Rb3Ca2SbO6 (R-3c), (11-20) surface by ML-DFT-r2SCAN -> ionisation energy 2.99 eV
In₂O₃ on SiGe by ML-r2SCAN with hybrid band edges (remark: a learned potential made the glass; this method failed a lab check) -> electron barrier height -1.35 eV
Y₄Hf₄GeBi₂Sb (P4/nmm) by ML-DFT-r2SCAN -> intraband plasma frequency 2.87 eV
Mg2P2Te6 (R-3), P vacancy by ML-DFT-HSE06 (remark: further charges may be stable) -> (0/-1) charge transition level above the VBM 1.38 eV
C₂₂H₃₂Br₂O₅ (P1) by ML-r2SCAN+rVV10 -> CBM effective mass 11.6 m_e
Fm-3m TaN(100) contact on P2₁/c ZrS₂(111) by ML-r2SCAN+rVV10 with HSE06 band edges (remark: this method failed a lab check) -> E_c − E_F at the interface 0.36 eV
LaB₂Bi₂(0001) (P6₃/mmc) by ML-r2SCAN+rVV10 -> vacuum work function 4.31 eV
HgGeTeO6 (P312) by ML-DFT-r2SCAN -> static dielectric constant 12.2
La₆InIr₃ (P2₁/m) by ML-DFT-r2SCAN -> estimated band gap 0.00 eV
Ba4YGaSbO6 (Fm-3m) by ML-DFT-HSE06 -> estimated band gap 0.00 eV
K₂LaBr₅ (C2) by ML-r2SCAN+rVV10 -> hole mass 4.6 m_e
Cs₃O(AsF₆) (P4/mbm) by ML-r2SCAN+rVV10 -> estimated band gap 3.42 eV